Estimates for ideal, clean interfaces

We ran surrogate r2SCAN+rVV10 on Sb(0001) on Mg-ended MgB2(0001) (aluminium diboride structure) (remark: this method has passed no lab check, and failed one on pairs that react) and found that its work of separation is 0.93 J/m².

We ran surrogate r2SCAN+rVV10 on P63/mmc Ti2AlN(0001) on P-3m1 ZrS2(0001) (remark: this method failed a lab check: work of separation) and found that its work of separation is 2.63 J/m².

When TiTe2(0001) grown on Gd2BiO2(001) is calculated with surrogate r2SCAN+rVV10, the work of separation is 1.83 J/m².

We ran surrogate r2SCAN+rVV10 on Gd2BiO2(101) grown on Pd4S(100) and found that its work of separation is 2.01 J/m².

We ran surrogate r2SCAN+rVV10 on PrScO3(101) grown on GaP(100) and found that its work of separation is 1.66 J/m².

When V(110) grown on PtCoO2(01-12) is calculated with surrogate r2SCAN+rVV10, the work of separation is 4.57 J/m².

When the Al(111)–BN(110) (zinc blende structure) interface is calculated with surrogate r2SCAN+rVV10 (remark: this method failed its lab check), the work of separation is 1.11 J/m².

When HoTe(100) grown on YN(100) is calculated with surrogate r2SCAN+rVV10 (remark: this method failed a lab check: work of separation), the work of separation is 0.78 J/m².

We ran surrogate r2SCAN+rVV10 on BaMoO3(100) grown on PdCoO2(01-12) and found that its work of separation is 1.73 J/m².

When AuZn(100) grown on TiAlN2(110) [rock salt (100)] is calculated with surrogate r2SCAN+rVV10, the work of separation is 1.47 J/m².

When Ta2N(10-10) grown on NiGe(011) is calculated with surrogate r2SCAN+rVV10, the work of separation is 2.89 J/m².

When YZn(110) grown on BaCl2(001) is calculated with surrogate r2SCAN+rVV10 (remark: this method failed a lab check: work of separation), the work of separation is 0.68 J/m².

We ran surrogate r2SCAN+rVV10 on ThRh3(100) grown on YZn(100) and found that its work of separation is 4.6 J/m².

When ThTe(110) grown on CuAu3(100) is calculated with surrogate r2SCAN+rVV10, the work of separation is 2.36 J/m².

When BaTe(100) grown on AlN(10-10) is calculated with surrogate r2SCAN+rVV10, the work of separation is 1.39 J/m².

When P63/mmc Pm(0001) on Fm-3m CoSi2(111) is calculated with surrogate r2SCAN+rVV10, the work of separation is 4.05 J/m².